Machine-learning estimates for possibly hypothetical materials (not first-principles results)

At the ML-r2SCAN level, Sn$_{2}$NiFe$_{9}$Ge$_{4}$ (space group Pmma) shows a g(E$_{F}$) of 0.519 per eV per atom.
At the ML-r2SCAN level, TmNiSn2 (space group Cmcm) shows a g(E$_{F}$) of 0.386 per eV per atom.
At the ML-r2SCAN level, La$_{2}$Ir$_{2}$Ge$_{3}$ (space group P4mm) shows a g(E$_{F}$) of 0.528 per eV per atom.
At the ML-r2SCAN level, RhAg2Zn4 (space group P2/m) shows a g(E$_{F}$) of 0.287 per eV per atom.